{"compound": "Pd₂Ga₁₈YLaSr₂", "space_group": "P6̄m2, hexagonal", "method": "ML-r2SCAN meta-GGA", "enthalpy of formation [eV atom⁻¹]": -0.47}
{"compound": "Pt2Zn5Cu", "space_group": "P4/mmm", "method": "ML-r2SCAN meta-GGA", "enthalpy of formation [eV atom⁻¹]": -0.38}
{"compound": "Ra2GdCu2BiS6", "space_group": "Cmcm", "method": "ML-r2SCAN meta-GGA", "enthalpy of formation [eV atom⁻¹]": -1.49}
{"compound": "GaZn₂SrSb", "space_group": "I4mm, tetragonal", "method": "ML-r2SCAN meta-GGA", "enthalpy of formation [eV atom⁻¹]": -0.49}